Surrogate-model predictions

P63/mmc Co(0001) on C2221 Y3TaO7(110) | ML-predicted r2SCAN+rVV10 (remark: this method failed a lab check: work of separation) | work of separation per unit area 1.55 J/m^2
P6/mmm AlB2(0001) on 4H SiC(10-10) | ML-predicted r2SCAN+rVV10 (remark: this method failed a lab check: work of separation) | work of separation per unit area 3.1 J/m^2
rhombohedral Ba₂PCl (101̄4)/cubic CdTe (100) | ML-predicted r2SCAN+rVV10 | work of separation per unit area 0.86 J/m^2
Fm-3m Ni(100) on P63/mmc Zr2N2S(0001) | ML-predicted r2SCAN+rVV10 (remark: this method failed a lab check: work of separation) | work of separation per unit area 2.81 J/m^2